Surrogate-model predictions

## La2O3 (space group P-3m1), migration of interstitial Si, hexagonal, charge +2
ML-predicted r2SCAN results
energy barrier for diffusion (excluding formation): 1.53 eV

## alpha-quartz SiO2 (space group P3221), Ge substituting for Si paired with I substituting for O at nearest-neighbour distance
ML-HSE06 results
remark: shallow levels aren't counted
thermodynamic charge transition level (+2/+1) from the valence band: 0.4 eV

## cassiterite (SnO2), single Te atom replacing O directly beside substitutional Zr on the Sn site
estimated HSE06 results
remark: shallow levels aren't counted
+6/+4 transition level relative to the CBM (downward): 2.4 eV

## bixbyite Sc2O3, C on interstitial sites [0]
estimated HSE06 results
kinetic barrier to long-range diffusion: 2.34 eV

## rutile TiO2, Be_Ti-Fe_i complex
ML-HSE06 results
reaction energy gain for Be_Ti(-2) + Fe_i(+1) → Be_Ti–Fe_i(-1): 0.69 eV

## fluorite CeO2, one O atom in place of a host Ce atom adjacent to a vacancy left by a missing Ce atom
estimated HSE06 results
E_B (neutral): 1.37 eV

## Si, +1 state of substitutional Ta on the Si sublattice diffusing with a Si vacancy, diamond-cubic
ML-predicted r2SCAN results
long-range migration barrier: 1.92 eV

## 4H-SiC (space group P63mc), complex of the Mg-on-Si substitution and an extra K atom between lattice sites at nearest-neighbour separation
ML-predicted HSE06 results
charge-conserving binding energy for Mg_Si(-1) + K_i(+1) → Mg_Si–K_i(0): 1 eV

## Si3N4 (space group P63/m), interstitial C atom [-2], β-phase
ML-r2SCAN results
rate-limiting migration barrier: 1.02 eV

## cuprite (Cu2O), B on Cu's site next to Nb on Cu's site
ML-predicted HSE06 results
pair binding energy at total charge +2: 0.23 eV

## InGaZnO4 (space group P2/m), yttrium atom occupying an indium site next to an indium vacancy, an ordered alloy
ML-HSE06 results
pair binding energy at total charge 0: 0.19 eV

## bromellite (BeO), substitutional Zn on the Be site next to an interstitial H atom
estimated HSE06 results
binding energy at E_F = the conduction band's bottom: -0.45 eV

## polar orthorhombic HfO2, nearest-neighbour configuration of the N-on-O substitution and an empty Hf lattice site
ML-predicted HSE06 results
charge-conserving binding energy for N_O(0) + v_Hf(-1) → N_O–v_Hf(-1): 3.55 eV

## Al (space group Fm-3m), Lu migration by the vacancy mechanism, fcc, on Al's site, paired with a vacancy of Al
ML-estimated r2SCAN results
migration barrier: 1.69 eV

## wurtzite GaN, one Fe atom in an interstitial position next to the In-on-Ga substitution
ML-HSE06 results
remark: shallow levels aren't counted
+2/+1 transition level relative to the CBM (downward): 2.32 eV

## cubic Y2O3 (space group Ia-3), Lu_Y-Y_O pair
estimated HSE06 results
binding energy (positive if they attract) (Lu_Y(-1) + Y_O(-1) → Lu_Y–Y_O(-2)): 0.56 eV

## cubic BN, silver in place of one boron atom next to a Zn_B substitution
surrogate HSE06 results
remark: shallow levels aren't counted
+1/0 level relative to the VBM: 0.36 eV

## Hf0.5Zr0.5O2 in hafnia's polar orthorhombic form, with Hf and Zr in alternate (001) planes, Cu_Zr-La_Zr complex
surrogate HSE06 results
pair binding energy at total charge +2: 1.12 eV

## germanium, one Si atom in place of a host Ge atom paired with a single Zn atom replacing Ge at nearest-neighbour distance
estimated HSE06 results
energy gain upon Si_Ge(0) + Zn_Ge(-2) → Si_Ge–Zn_Ge(-2): -0.05 eV

## wurtzite ZnO, Li at a site normally held by Zn and Te on the O sublattice side by side
ML-predicted HSE06 results
binding energy (positive if they attract) (Li_Zn(-1) + Te_O(0) → Li_Zn–Te_O(-1)): 0.35 eV

## CuAu-I ordered InGaAs2 (space group P-4m2), extra Na atom between lattice sites and one Si atom in place of a host Ga atom side by side, an ordered alloy
ML-HSE06 results
binding energy of the neutral pair: -0.37 eV

## rhombohedral LaAlO3 (space group R-3c), Re_La-N_i complex
ML-estimated HSE06 results
remark: shallow levels aren't counted
+2/+1 thermodynamic level below the CBM: 3.16 eV

## fluorite CaF2, substitutional Be on the Ca sublattice paired with a F atom at an interstitial site
ML-predicted HSE06 results
neutral-state association energy: 0.76 eV

## 2H-MoS2 (space group P63/mmc), Li on Mo's site next to W on Mo's site
ML-estimated HSE06 results
remark: shallow levels aren't counted
ε(0/-1) referenced to the valence band edge: 0.25 eV